Machine-learning estimates, not calculations

[estimated r2SCAN+rVV10] cubic CoAl (110) on a tetragonal PbClF (001) substrate (remark: this method failed a lab check: work of separation): work of separation = 0.52 J/m²
[estimated r2SCAN+rVV10] Ag(111) on TiSi2(010) (C54 structure) (remark: this method has passed no lab check, and failed one on pairs that react): work of separation = 2.13 J/m²
[estimated r2SCAN+rVV10] orthorhombic Ni₂Si (001) on a tetragonal TiAl₃ (101) substrate: work of separation = 4.59 J/m²
[estimated r2SCAN+rVV10] tetragonal TiAl (101) on a cubic Cu (100) substrate: work of separation = 3.7 J/m²
[estimated r2SCAN+rVV10] P63/mmc Mg(0001) on P-3m1 CaMg2N2(0001) (remark: this method failed a lab check: work of separation): work of separation = 0.8 J/m²
[estimated r2SCAN+rVV10] orthorhombic NiB (010) on a cubic HfMo₂ (111) substrate: work of separation = 4.21 J/m²
[estimated r2SCAN+rVV10] monoclinic Zn₂V₂O₇ (110) on a tetragonal Bi₂O₂Te (103) substrate: work of separation = 0.65 J/m²
[estimated r2SCAN+rVV10] Zn(0001) on Sn-ended SrSnO3(010) (orthorhombic perovskite structure) (remark: this method failed a lab check: a work of adhesion's change between two substrates): work of separation = 1.23 J/m²
[estimated r2SCAN+rVV10] hexagonal Ti₂AlC (0001) on a tetragonal Pd₄Se (001) substrate: work of separation = 5.05 J/m²
[estimated r2SCAN+rVV10] trigonal BaZnO₂ (011̄2) on an orthorhombic SiSe₂ (010) substrate: work of separation = 0.46 J/m²
[estimated r2SCAN+rVV10] cubic BaSnO₃ (100) on a cubic CsBr (110) substrate: work of separation = 0.7 J/m²
[estimated r2SCAN+rVV10] P-6m2 NbN(10-11) on Cmcm ScGe(010): work of separation = 2.61 J/m²